These calculated values have been blurred a little, so none is exact.

For the ΔE_m for 3D migration for copper diffusing interstitially in rocksalt MgO (charge state +1), the approximate r2SCAN value is about 0.26 eV.
What does approximate HSE06 give for the binding energy E_b (neutral defects, isolated defects minus complex) of an aluminum–hafnium defect pair (Al_Zn–Hf_In) in monoclinic ZnGaInO4 (P2/m, ordered mixed crystal)? -0.8 eV.
According to approximate r2SCAN, the upper limit of the migration energy within the (2 0 1) plane for sulfur diffusing interstitially in θ-Al2O3 (charge state -2) equals about 4.0 eV.
Within the approximate r2SCAN approximation, the upper bound to the energy barrier for migration in three dimensions for C migration by the interstitial mechanism in ZnO (P63mc, wurtzite, charge +2) takes the value about 1.3 eV.
Based on approximate HSE06, the E(dopant in In0.5Al0.5As) − E(dopant in In0.5Ga0.5As) for the In0.5Al0.5As/In0.5Ga0.5As(001) heterostructure with an interfacial As atom replaced by Sb (1.44×10¹⁴ atoms/cm²) is estimated at about 0.02 eV.
With the approximate HSE06 functional, the binding energy E_b (neutral defects, isolated defects minus complex) for a tin–fluorine defect pair (Sn_Ge–F_i) in zincblende SiGe (F-43m, ordered mixed crystal) (remark: Sn_Ge–F_i(0) may not be converged; Sn_Ge(0) can rearrange into a lower defect; F_i can rearrange into a lower defect) works out to 0.4 eV.
At the approximate r2SCAN level, the W_sep (unrelaxed) for amorphous ZrO2 with a crystalline Cu overlayer (remark: a learned potential made the glass) is 0.79 J m⁻².
If you need the valence band offset of HfS2 with respect to PtSeTe for monolayer PtSeTe stacked on monolayer HfS2 (remark: unreliable, as it has next to no gap; this method failed a lab check: barrier for holes), approximate r2SCAN+rVV10 with HSE06 band edges gives about -1.82 eV.
Applied to Cmc21 Si2N2O(100) on Pnma Ca2SiO4(010), approximate r2SCAN+rVV10 with HSE06 band edges gives the valence band offset of Si2N2O with respect to Ca2SiO4 as about -0.34 eV.
For the metastable charge-state transition level (+5/+4) referenced to the VBM for a beryllium–nitrogen defect pair (Be_Ga–N_O) in monoclinic Ga2O3 (remark: Be_Ga–N_O(+4) has rearranged away from the named sites; Be_Ga–N_O(+4) may not be converged; the host may rearrange around Be_Ga–N_O(+4)), the approximate r2SCAN value is -0.17 eV.
In the case of a nitrogen–vacancy defect pair (N_O–Vac_La) in rhombohedral perovskite AlLaO3, the lowest energy found relative to the nearest-neighbour configuration for defects 4.56 Å apart in charge state -4 from approximate r2SCAN is about -0.38 eV.
Approximate HSE06 predicts the charge-state transition level (+1/-1) referenced to the VBM for a nitrogen–vacancy defect pair (N_O–Vac_O) in alpha-SnO to be 0.6 eV.
What does approximate HSE06 give for the binding energy E_b (Fermi energy at mid-gap, isolated defects minus complex) of a fluorine–zirconium defect pair (F_O–Zr_Sc) in C-type Sc2O3? about -0.72 eV.
If approximate HSE06 is used for Cl migration by the vacancy mechanism in SrTiO3 (I4/mcm, tetragonal, on O's site, paired with a vacancy of O, charge +3) (remark: The guest and the vacancy have formal charges of one sign, so they may repel, and be kept together only by the definition), the resulting maximum saddle-point energy of jumps in which the solute moves is 0.39 eV.
Modelling the copper interstitial defect at the interface formed by Si0.5Ge0.5 on the (001) face of germanium (1.55×10¹⁴ atoms/cm²) (remark: another sort of site lies lower; the alloy is an ordered stand-in) with approximate HSE06, one finds that the partition energy in Si0.5Ge0.5 relative to Ge is -0.25 eV.
The Schottky barrier to the valence band that approximate r2SCAN+rVV10 with HSE06 band edges assigns to a Mo3B2(110) (P4/mbm)/BaCu2Se2(001) (Pnma) Schottky contact (remark: this method failed a lab check: a barrier's change between two metals on one substrate) is about 1.29 eV.
The short answer is that the approximate HSE06 binding energy E_b (Li_Ga[-1] + H_i[+1] → (Li_Ga–H_i)[0], isolated defects minus complex) for a lithium–hydrogen defect pair (Li_Ga–H_i) in wurtzite GaN is 1.95 eV.
This section concerns a Σ5(310) grain boundary in copper with phosphorus segregated to interstitial site 1, whose E_seg per defect in approximate r2SCAN (VASP, on a learned potential's structure, mesh ang: 32) is about -0.83 eV.
